Estimated by a model fitted to DFT

Pnma SrNbO3(100) on F-43m SiGe(110) | surrogate r²SCAN+rVV10 (remark: this method failed a lab check: work of separation) | ideal work of separation 1.94 J/m²
cubic ScAs(100)/cubic BaSnO3(100) | surrogate r²SCAN+rVV10 (remark: this method failed a lab check: work of separation) | ideal work of separation 1.46 J/m²
hexagonal MgB2(10-10)/tetragonal Sn(101) | surrogate r²SCAN+rVV10 | ideal work of separation 2.34 J/m²
orthorhombic GeSe(100)/rhombohedral NaYS2(0001) | surrogate r²SCAN+rVV10 | ideal work of separation 0.36 J/m²
NaCl-type NdSb(100)/orthorhombic CuTe(001) | surrogate r²SCAN+rVV10 | ideal work of separation 0.59 J/m²
cubic CdSe(100)/cubic GeTe(100) | surrogate r²SCAN+rVV10 | ideal work of separation 0.63 J/m²
cubic YIr2(111)/trigonal ZrS2(0001) | surrogate r²SCAN+rVV10 (remark: this method failed a lab check: work of separation) | ideal work of separation 2.03 J/m²
P6/mmm SrPd5(10-10) on P-3m1 TiTe2(0001) | surrogate r²SCAN+rVV10 | ideal work of separation 1.59 J/m²
orthorhombic ScAlN2(010) [wurtzite (10-10)]/rhombohedral AlF3(01-12) | surrogate r²SCAN+rVV10 | ideal work of separation 1.09 J/m²
P63/mmc Co(0001) on R-3m BaTiF6(01-12) | surrogate r²SCAN+rVV10 (remark: this method failed a lab check: work of separation) | ideal work of separation 0.42 J/m²
cubic MgAu(110)/cubic V3Ge(110) | surrogate r²SCAN+rVV10 | ideal work of separation 3.03 J/m²
rhombohedral NaTlO2(10-14)/cubic ScAuSn(100) | surrogate r²SCAN+rVV10 | ideal work of separation 1.48 J/m²